Estimated by a model fitted to DFT

| Formula | Space group | System | Functional | Remark | Result |
|---|---|---|---|---|---|
| InP (indium phosphide) | - | silicon-copper pair (SiIn–CuIn) | ML-estimated HSE06 hybrid DFT | shallow levels aren't counted | transition level ε(0/-) measured from the VBM 0.3 eV |
| monoclinic ZrO2 | P21/c | Nb on Zr's site next to Ta on Zr's site | ML-HSE06 hybrid DFT | shallow levels aren't counted | transition level ε(2+/+) measured from the VBM 3.63 eV |